{"formula": "Sr0.5Pb0.5HfO3/KTaO3 on SrSnO3(001)", "xc": "an ML model of a dielectric-dependent hybrid+SOC", "remark": "this method failed a lab check", "valence band step from KTaO3 to Sr0.5Pb0.5HfO3 [eV]": 0.88}
{"formula": "β-Ga2O3/β-AlIn0.25Ga0.75O3 on β-Al0.75Ga1.25O3(−201)", "xc": "an ML model of a dielectric-dependent hybrid+SOC", "remark": "this method failed a lab check", "valence band step from β-AlIn0.25Ga0.75O3 to β-Ga2O3 [eV]": 0.01}
{"formula": "KNbO3/La0.5Bi0.5In0.5Y0.5O3 interface on a (001) BiLuO3 substrate", "xc": "an ML model of a dielectric-dependent hybrid+SOC", "remark": "this method failed a lab check", "valence band step from La0.5Bi0.5In0.5Y0.5O3 to KNbO3 [eV]": -0.31}
{"formula": "Pb0.5Sr0.5TiO3/NaSb0.5Ta0.5O3 interface on a (001) SrTiO3 substrate", "xc": "an ML model of a dielectric-dependent hybrid+SOC", "remark": "this method failed a lab check", "valence band step from NaTa0.5Sb0.5O3 to Sr0.5Pb0.5TiO3 [eV]": 1.79}
{"formula": "Ba0.5Sr0.5Hf0.5Sn0.5O3/AgTaO3 on NdGaO3(001)", "xc": "an ML model of a dielectric-dependent hybrid+SOC", "remark": "this method failed a lab check", "valence band step from AgTaO3 to Ba0.5Sr0.5Hf0.5Sn0.5O3 [eV]": -1.19}
{"formula": "Pb0.5Ca0.5SnO3/KTaO3 interface on a (001) KNbO3 substrate", "xc": "an ML model of a dielectric-dependent hybrid+SOC", "remark": "this method failed a lab check", "valence band step from KTaO3 to Ca0.5Pb0.5SnO3 [eV]": 0.77}
{"formula": "β-Al1.5In0.5O3/β-Al1.25In0.5Ga0.25O3 on β-In0.25Ga1.75O3(−201)", "xc": "an ML model of a dielectric-dependent hybrid+SOC", "remark": "this method failed a lab check", "valence band step from β-Al1.25In0.5Ga0.25O3 to β-Al1.5In0.5O3 [eV]": -0.15}
{"formula": "KNbO3/SrHfO3 interface on a (001) SrTiO3 substrate", "xc": "an ML model of a dielectric-dependent hybrid+SOC", "remark": "this method failed a lab check", "valence band step from SrHfO3 to KNbO3 [eV]": 0.28}
{"formula": "PbTiO3/K0.5Na0.5Ta0.25Nb0.75O3 interface on a (001) NdGaO3 substrate", "xc": "an ML model of a dielectric-dependent hybrid+SOC", "remark": "this method failed a lab check", "valence band step from K0.5Na0.5Ta0.25Nb0.75O3 to PbTiO3 [eV]": 1.31}
{"formula": "LaSc0.5Al0.5O3/SrSnO3 interface on a (001) SrTiO3 substrate", "xc": "an ML model of a dielectric-dependent hybrid+SOC", "remark": "this method failed a lab check", "valence band step from SrSnO3 to LaAl0.5Sc0.5O3 [eV]": 0.69}
{"formula": "Na0.5K0.5TaO3/LaGaO3 interface on a (001) SrTiO3 substrate", "xc": "an ML model of a dielectric-dependent hybrid+SOC", "remark": "this method failed a lab check", "valence band step from LaGaO3 to K0.5Na0.5TaO3 [eV]": -0.14}
{"formula": "BiScO3/Ca0.5Pb0.5SnO3 on KNbO3(001)", "xc": "an ML model of a dielectric-dependent hybrid+SOC", "remark": "this method failed a lab check", "valence band step from Ca0.5Pb0.5SnO3 to BiScO3 [eV]": 0.13}
{"formula": "CaSnO3/Y0.5La0.5ScO3 interface on a (001) NdScO3 substrate", "xc": "an ML model of a dielectric-dependent hybrid+SOC", "remark": "this method failed a lab check", "valence band step from La0.5Y0.5ScO3 to CaSnO3 [eV]": -0.83}
{"formula": "β-Ga2O3/β-AlGaO3 interface on a (010) β-Al1.25Ga0.75O3 substrate", "xc": "an ML model of a dielectric-dependent hybrid+SOC", "remark": "this method failed a lab check", "valence band step from β-AlGaO3 to β-Ga2O3 [eV]": 0.02}
{"formula": "β-Ga1.75In0.25O3/β-AlGa0.75In0.25O3 interface on a (−201) β-AlInO3 substrate", "xc": "an ML model of a dielectric-dependent hybrid+SOC", "remark": "this method failed a lab check", "valence band step from β-AlIn0.25Ga0.75O3 to β-In0.25Ga1.75O3 [eV]": 0.18}
{"formula": "LaInO3/BiScO3 interface on a (001) LaScO3 substrate", "xc": "an ML model of a dielectric-dependent hybrid+SOC", "remark": "this method failed a lab check", "valence band step from BiScO3 to LaInO3 [eV]": -0.61}
{"formula": "CaGe0.25Sn0.75O3/LaIn0.5Al0.5O3 interface on a (001) SrTiO3 substrate", "xc": "an ML model of a dielectric-dependent hybrid+SOC", "remark": "this method failed a lab check", "valence band step from LaAl0.5In0.5O3 to CaSn0.75Ge0.25O3 [eV]": -0.51}
{"formula": "PbHfO3/Ba0.5Pb0.5Sn0.5Ti0.5O3 interface on a (001) SrHf0.5Sn0.5O3 substrate", "xc": "an ML model of a dielectric-dependent hybrid+SOC", "remark": "this method failed a lab check", "valence band step from Ba0.5Pb0.5Sn0.5Ti0.5O3 to PbHfO3 [eV]": 0.53}
{"formula": "β-Ga1.5Al0.5O3/β-Ga0.75Al1.25O3 interface on a (−201) β-AlGaO3 substrate", "xc": "an ML model of a dielectric-dependent hybrid+SOC", "remark": "this method failed a lab check", "valence band step from β-Al1.25Ga0.75O3 to β-Al0.5Ga1.5O3 [eV]": 0.27}
{"formula": "NaTa0.25Nb0.75O3/Sr0.5Pb0.5HfO3 on AgNbO3(001)", "xc": "an ML model of a dielectric-dependent hybrid+SOC", "remark": "this method failed a lab check", "valence band step from Sr0.5Pb0.5HfO3 to NaTa0.25Nb0.75O3 [eV]": -0.97}
{"formula": "BiSc0.25Al0.75O3/AgTaO3 interface on a (001) LaAlO3 substrate", "xc": "an ML model of a dielectric-dependent hybrid+SOC", "remark": "this method failed a lab check", "valence band step from AgTaO3 to BiAl0.75Sc0.25O3 [eV]": 0.15}
{"formula": "β-AlIn0.5Ga0.5O3/β-AlIn0.25Ga0.75O3 on β-Al0.75Ga1.25O3(001)", "xc": "an ML model of a dielectric-dependent hybrid+SOC", "remark": "this method failed a lab check", "valence band step from β-AlIn0.25Ga0.75O3 to β-AlIn0.5Ga0.5O3 [eV]": 0.23}
{"formula": "LaSc0.25Ga0.75O3/SrHfO3 interface on a (001) CaTiO3 substrate", "xc": "an ML model of a dielectric-dependent hybrid+SOC", "remark": "this method failed a lab check", "valence band step from SrHfO3 to LaGa0.75Sc0.25O3 [eV]": 0.34}
{"formula": "NaNb0.25Ta0.75O3/CaHfO3 interface on a (001) LaAl0.5Sc0.5O3 substrate", "xc": "an ML model of a dielectric-dependent hybrid+SOC", "remark": "this method failed a lab check", "valence band step from CaHfO3 to NaTa0.75Nb0.25O3 [eV]": 0.21}
{"formula": "Pb0.5Sr0.5SnO3/BaHfS3 interface on a (001) NdScO3 substrate", "xc": "an ML model of a dielectric-dependent hybrid+SOC", "remark": "this method failed a lab check", "valence band step from BaHfS3 to Sr0.5Pb0.5SnO3 [eV]": 0.60}
{"formula": "Ca0.5Pb0.5Zr0.5Hf0.5O3/KTaO3 on Ca0.5Pb0.5Zr0.5Ge0.5O3(001)", "xc": "an ML model of a dielectric-dependent hybrid+SOC", "remark": "this method failed a lab check", "valence band step from KTaO3 to Ca0.5Pb0.5Zr0.5Hf0.5O3 [eV]": 1.19}
{"formula": "Ba0.5Ca0.5TiO3/PbZr0.25Ti0.75O3 on PbHf0.75Sn0.25O3(001)", "xc": "an ML model of a dielectric-dependent hybrid+SOC", "remark": "this method failed a lab check", "valence band step from PbZr0.25Ti0.75O3 to Ba0.5Ca0.5TiO3 [eV]": -0.62}
{"formula": "K0.5Ag0.5Ta0.75Nb0.25O3/LaInO3 on SrZr0.25Hf0.75O3(001)", "xc": "an ML model of a dielectric-dependent hybrid+SOC", "remark": "this method failed a lab check", "valence band step from LaInO3 to K0.5Ag0.5Ta0.75Nb0.25O3 [eV]": 0.25}
{"formula": "SrHfO3/CaSnO3 interface on a (001) SrZr0.5Ti0.5O3 substrate", "xc": "an ML model of a dielectric-dependent hybrid+SOC", "remark": "this method failed a lab check", "valence band step from CaSnO3 to SrHfO3 [eV]": 0.27}
{"formula": "SrZrO3/Na0.5K0.5SbO3 interface on a (001) NaNbO3 substrate", "xc": "an ML model of a dielectric-dependent hybrid+SOC", "remark": "this method failed a lab check", "valence band step from K0.5Na0.5SbO3 to SrZrO3 [eV]": 0.39}
{"formula": "BiLuO3/PbSnO3 interface on a (001) LaScO3 substrate", "xc": "an ML model of a dielectric-dependent hybrid+SOC", "remark": "this method failed a lab check", "valence band step from PbSnO3 to BiLuO3 [eV]": 0.44}
{"formula": "β-Al1.5In0.25Ga0.25O3/β-Ga1.25Al0.75O3 interface on a (−201) β-Al0.5In0.25Ga1.25O3 substrate", "xc": "an ML model of a dielectric-dependent hybrid+SOC", "remark": "this method failed a lab check", "valence band step from β-Al0.75Ga1.25O3 to β-Al1.5In0.25Ga0.25O3 [eV]": -0.09}